Estimates from a network trained on simulations for real and hypothetical materials:

Formula	Symmetry	Theory	Solar-weighted absorptance of an optically thick sample [%]
Ba$_{12}$IrPd$_{2}$Au$_{3}$	C2/c, no. 15	ML-r2SCAN+rVV10	49
HfCrZn$_{6}$	P4/mmm, no. 123	ML-r2SCAN	40
NiRhTe	F-43m	ML-r2SCAN	43
Sc2InAl2	P4/mbm	ML-r2SCAN	44
Y2CoAu4Al3	P-4m2	ML-r2SCAN	36
LaScPt$_{2}$Cu	I$\bar{4}$m2, no. 119	ML-r2SCAN	46
AgAu$_{5}$Sc	P4/mmm, no. 123	ML-r2SCAN	30
Y2Pt5C	Cm	ML-r2SCAN	45
CaLa$_{5}$B$_{2}$Ir$_{6}$	P6/mmm, no. 191	ML-r2SCAN	47
Zn$_{5}$Au$_{2}$O$_{2}$	C2/m, no. 12	ML-r2SCAN+rVV10	45
Ba$_{3}$Pt$_{4}$In$_{2}$La$_{2}$	P$\bar{3}$m1, no. 164	ML-r2SCAN	47
YbScGe	P4/nmm, no. 129	ML-r2SCAN	56
ordered La$_{2}$MgAl$_{1.5}$Ga$_{0.5}$	Cmc2$_{1}$, no. 36	ML-r2SCAN+rVV10	39
Ba$_{8}$Sr$_{8}$Zn$_{7}$PdAu$_{8}$	Amm2, no. 38	ML-r2SCAN	39
Zr3Pa3Sn6Bi4As2	I-42d	ML-r2SCAN	44
LaZrBe$_{2}$Ni$_{2}$O$_{8}$	R$\bar{3}$, no. 148	ML-r2SCAN+U	81
LaTa$_{3}$Cu$_{3}$Bi	P6$_{3}$/mmc, no. 194	ML-r2SCAN	44
CrMnAgGe	F$\bar{4}$3m, no. 216	ML-r2SCAN	48
LaY7Se7S	C2/m	ML-r2SCAN	36
Au$_{2}$Zn$_{7}$	P$\bar{3}$m1, no. 164	ML-r2SCAN	19
Sc3B5Sb	P-6m2	ML-r2SCAN+rVV10	49
ScAl$_{7}$Ni$_{5}$	Imm2, no. 44	ML-r2SCAN	41
PtAl$_{3}$	Cmcm, no. 63	ML-r2SCAN	38
IrInPt$_{2}$	Pmmm, no. 47	ML-r2SCAN	35
WRhB	Fmmm, no. 69	ML-r2SCAN	39
TiRh$_{2}$As$_{4}$	C2/m, no. 12	ML-r2SCAN	46
LaAuSb	I41md	ML-r2SCAN+rVV10	54
Ca6Mg3Al	P21/m	ML-r2SCAN	31
CaHf$_{3}$Ni$_{4}$	Pmmm, no. 47	ML-r2SCAN	43
Ta$_{4}$W$_{4}$Rh	I4/mmm, no. 139	ML-r2SCAN	37
rhombohedral Ba2Ru6SmSn	R-3m, No. 166	ML-r2SCAN	42
Ti$_{2}$RuGe$_{2}$	P4/mbm, no. 127	ML-r2SCAN	46